Surrogate-model predictions

| formula | functional | remark | work of separation [J/m^2] |
|---|---|---|---|
| Nb5Si3 (110)/Rb2Se (111) | ML-r2SCAN+rVV10 | this method failed a lab check: work of separation | 0.76 |
| Ni3N (0001)/TlInS2 (0001) | ML-r2SCAN+rVV10 | this method failed a lab check: work of separation | 1.01 |
| SiO2 (110) [I-42d]/tetragonal ZrO2 (001) | ML-r2SCAN+rVV10 | - | 2.8 |
| AuI (001)/Ag2BaGeS4 (001) | ML-r2SCAN+rVV10 | - | 0.24 |
| Fe (110)/C40-type TaSi2 (0001) interface | ML-r2SCAN+rVV10 | this method has passed no lab check, and failed one on pairs that react | 4.79 |
| P6/mmm YCo5(10-10) on Pm-3m TiRe(100) | ML-r2SCAN+rVV10 | - | 5.31 |
| Al (111)/Zr-terminated 211 MAX-type Zr2SnC (0001) interface | ML-r2SCAN+rVV10 | this method has passed no lab check, and failed one on pairs that react | 3.58 |
| WSi2 (001)/Mo3Te4 (10-11) | ML-r2SCAN+rVV10 | - | 1.21 |